Surrogate-model predictions

At the estimated r²SCAN+rVV10 level, I41/amd WB(001) on Fm-3m Co2MnSn(111) shows a work of separation of 4.7 J/m2.

At the estimated r²SCAN+rVV10 level, Pd3Sn(111) (Pm-3m) on top of LaPt2(111) (Fd-3m) shows a work of separation of 2.9 J/m2.

At the estimated r²SCAN+rVV10 level, MgTe2(100) (Pa-3) on top of Ag2SiO3(001) (P2_12_12_1) shows a work of separation of 1.3 J/m2.

At the estimated r²SCAN+rVV10 level, R-3c NaNO3(0001) on P41212 SiO2(101) shows a work of separation of 1.8 J/m2.

At the estimated r²SCAN+rVV10 level, P4/mcc NbTe4(111) on Fm-3m ThN(111) shows a work of separation of 2.3 J/m2.

At the estimated r²SCAN+rVV10 level, Pm-3m Ti3AlN(100) on Pm-3m PrCd(100) shows a work of separation of 2.2 J/m2.

According to estimated r²SCAN+rVV10, TaB(010) (Cmcm) on top of Hf(10-11) (P6_3/mmc) has a work of separation of 5.1 J/m2.

At the estimated r²SCAN+rVV10 level, SrSnO3(010) (Pnma) on top of Cu3TaSe4(100) (P-43m) shows a work of separation of 1 J/m2.

According to estimated r²SCAN+rVV10, Ta2C(0001) (P-3m1) on top of YPt2(110) (Fd-3m) has a work of separation of 4.4 J/m2.

According to estimated r²SCAN+rVV10, FePt(001) (P4/mmm) on top of YSi2(103) (I4_1/amd) has a work of separation of 4.9 J/m2.

According to estimated r²SCAN+rVV10, Cu(100) (Fm-3m) on top of ThSe2(100) (Pnma) (remark: this method failed a lab check: work of separation) has a work of separation of 1.1 J/m2.

At the estimated r²SCAN+rVV10 level, LaGa2(10-11) (P6/mmm) on top of HfB2(0001) (P6/mmm) shows a work of separation of 3.3 J/m2.

At the estimated r²SCAN+rVV10 level, TiAl3(001) (I4/mmm) on top of CaGe2O5(010) (P-1) (remark: this method failed a lab check: work of separation) shows a work of separation of 1 J/m2.

According to estimated r²SCAN+rVV10, P3121 Te(10-10) on R-3m NaRhO2(10-14) has a work of separation of 1 J/m2.

According to estimated r²SCAN+rVV10, Sc2Si2O7(110) (C2/m) on top of HfSiO4(101) (I4_1/amd) has a work of separation of 1.2 J/m2.

According to estimated r²SCAN+rVV10, NdSe2(100) (P2_1/c) on top of GeTe(100) (Fm-3m) has a work of separation of 0.8 J/m2.

At the estimated r²SCAN+rVV10 level, Lu(0001) (P6_3/mmc) on top of Ni3N(11-21) (P6_322) shows a work of separation of 4.6 J/m2.

According to estimated r²SCAN+rVV10, LiZn(111) (Fd-3m) on top of Dy2O2Te(103) (I4/mmm) (remark: this method failed a lab check: work of separation) has a work of separation of 1 J/m2.

At the estimated r²SCAN+rVV10 level, NiGe(101) (Pnma) on top of Ta(111) (Im-3m) shows a work of separation of 4.3 J/m2.

At the estimated r²SCAN+rVV10 level, K(100) (Im-3m) on top of ZnO(10-10) (P6_3mc) (remark: this method failed a lab check: work of separation) shows a work of separation of 0.9 J/m2.

At the estimated r²SCAN+rVV10 level, MoO2(100) (P4_2/mnm) on top of Bi(01-12) (R-3m) shows a work of separation of 0.5 J/m2.

According to estimated r²SCAN+rVV10, Mo5Si3(100) (I4/mcm) on top of Ga2O3(10-11) (R-3c) (remark: this method failed a lab check: work of separation) has a work of separation of 3 J/m2.

At the estimated r²SCAN+rVV10 level, Im-3m K(100) on Im-3m Nb(110) shows a work of separation of 0.8 J/m2.

According to estimated r²SCAN+rVV10, Pbam Ru5Si3(010) on I4/mcm Nb5Si3(100) has a work of separation of 4.3 J/m2.

At the estimated r²SCAN+rVV10 level, Ru(0001) (P6_3/mmc) on top of ZrO2(111) (Fm-3m) (remark: this method failed a lab check: work of separation) shows a work of separation of 1.5 J/m2.

According to estimated r²SCAN+rVV10, Mg(0001) on top of SnO(001) (remark: this method failed a lab check: a work of adhesion's change between two substrates) has a work of separation of 0.3 J/m2.

At the estimated r²SCAN+rVV10 level, GaTe(20-1) (C2/m) on top of CdSe(100) (F-43m) shows a work of separation of 0.2 J/m2.

According to estimated r²SCAN+rVV10, Pm-3m ZrRu(111) on I-42m Cu2ZnGeSe4(001) (remark: this method failed a lab check: work of separation) has a work of separation of 2.6 J/m2.

According to estimated r²SCAN+rVV10, P4/mmm NbIr(101) on Pm-3m Pd3Sn(111) has a work of separation of 4 J/m2.

At the estimated r²SCAN+rVV10 level, CoSi(110) (P2_13) on top of Cu2O(110) (Pn-3m) (remark: this method failed a lab check: work of separation) shows a work of separation of 2.5 J/m2.

At the estimated r²SCAN+rVV10 level, NbAs(103) (I4_1md) on top of LaZn(110) (Pm-3m) shows a work of separation of 2.2 J/m2.

At the estimated r²SCAN+rVV10 level, Pa(110) (I4/mmm) on top of Li3NbO4(110) (I-43m) (remark: this method failed a lab check: work of separation) shows a work of separation of 2.3 J/m2.